SrAuAg5 [I-4m2], (100) surface by ML-RPBE -> adsorption energy of O by RPBE 0.43 eV
(010) CdMg$_2$O$_3$ surface [Cc, monoclinic] by an ML model of the study of adsorption in HSE06 (starting from r2SCAN's structures) -> adsorption energy of N by HSE06 2.66 eV
(110) CaCo$_2$BP surface [I4mm, tetragonal] by an ML model of the study of adsorption in HSE06 (starting from r2SCAN's structures) -> adsorption energy of H by HSE06 -0.75 eV
WCo3Sn2 [P4/mmm], (110) surface by an ML model of the study of adsorption in HSE06 (starting from r2SCAN's structures) -> adsorption energy of NH2 by HSE06 -0.61 eV
(311) BaPd$_2$ surface [Fd$\bar{3}$m, cubic] by ML-RPBE -> adsorption energy of O by RPBE -0.48 eV
Pt2Al3Si [Pmma], (212) surface by ML-RPBE -> adsorption energy of H by RPBE -0.31 eV
(010) NbB surface [Cmcm, orthorhombic] by ML-RPBE -> adsorption energy of Cl by RPBE -2.40 eV
AgScZrTiS6 [P312], (0001) surface by ML-RPBE -> adsorption energy of H by RPBE 0.90 eV
(100) Li$_2$AgSbS$_4$ surface [I$\bar{4}$, tetragonal] by ML-r2SCAN -> adsorption energy of H by r2SCAN 0.22 eV
(100) Y$_9$Co$_2$Si$_{21}$Sn$_4$ surface [Cmmm, orthorhombic] by an ML model of the study of adsorption in HSE06+D4 (starting from r2SCAN's structures) -> adsorption energy of O by HSE06+D4 -1.72 eV
ZrAl3Cr3InN2 [P-3m1], (0001) surface by ML-RPBE -> adsorption energy of O by RPBE -0.80 eV
Nb3Mn8Fe [P3m1], (11-20) surface by ML-r2SCAN -> adsorption energy of H by r2SCAN -0.92 eV